Calculated results with some random noise added

According to approximate HSE06, Cu in an interstitial position adjacent to Ca on the Hf site (Cuᵢ–Ca(Hf)) in baddeleyite-type HfO₂ has a (−/3−) transition level above the valence band of 5.33 eV.

At the approximate HSE06 level, Zn on the Ga site adjacent to Fe on the Ga site (Zn(Ga)–Fe(Ga)) in Ga1 N1 shows a (0/−) acceptor level above the valence band of 0.44 eV.

According to approximate HSE06, Mg on the Zr site adjacent to La on the Zr site (Mg(Zr)–La(Zr)) in monoclinic ZrO₂ in P2₁/c, No. 14 (remark: the host may rearrange around La_Zr–Mg_Zr(+1); a lower state of La_Zr–Mg_Zr(+1) may be missing; the host may rearrange around La_Zr–Mg_Zr(0)) has a (+/0) donor level above the valence band of 0.73 eV.

According to approximate HSE06, F on O's site next to Mg on Sc's site in cubic Sc2O3 in Ia-3 has a (+/0) donor level above the valence band of -0.07 eV.

At the approximate HSE06 level, a N vacancy defect adjacent to F on the O site (Vac(N)–F(O)) in sinoite (Si₂N₂O) (remark: F_O–v_N(0) can rearrange into a lower defect; F_O–v_N can rearrange into a lower defect) shows a (2+/0) transition level above the valence band of 2.51 eV.

At the approximate HSE06 level, F in an interstitial position adjacent to a Si vacancy defect (Fᵢ–Vac(Si)) in 4H-SiC in P6₃mc, No. 186 (remark: v_Si–F_i can rearrange into a lower defect) shows a (2−/3−) triple acceptor level above the valence band of 3.36 eV.

According to approximate HSE06, Ti on the Hf site adjacent to F on the O site (Ti(Hf)–F(O)) in Hf1 O4 Zr1 in Pc, No. 7 (atomically ordered alloy) has a (2+/+) double donor level above the valence band of 0.71 eV.

According to approximate HSE06, Cu in an interstitial position adjacent to Mg on the Al site (Cuᵢ–Mg(Al)) in α-Al₂O₃ (remark: Mg_Al–Cu_i(+2) can rearrange into a lower defect; Mg_Al–Cu_i can rearrange into a lower defect) has a (2+/+) double donor level above the valence band of 1.35 eV.

At the approximate HSE06 level, Ti on the Al site adjacent to S on the N site (Ti(Al)–S(N)) in Al1 N1 shows a (+/0) donor level above the valence band of 4.21 eV.